Q: What does ML-r2SCAN with HSE06's shift give for amorphous germanium-arsenic-antimony-sulfur (29 at.% Ge, 8 at.% As, 23 at.% Sb and 40 at.% S) (remark: a learned potential made the glass; this method failed a lab check)?
A: The estimated E_g (Tauc) is 0.74 eV.

Q: What does ML-r2SCAN+rVV10 give for Ce5CrTe3I [I4mm]?
A: The estimated energy band gap is 0.00 eV.

Task: estimate the ML-HSE06 result for Se vacancy in Sn2SeS3 [Cm] (remark: further charges may be stable).
Answer: (0/-) acceptor level above the valence band 1.77 eV

Task: estimate the ML-r2SCAN result for Sr2LaPtO6 [P2_1/c].
Answer: shear modulus G 44.5 GPa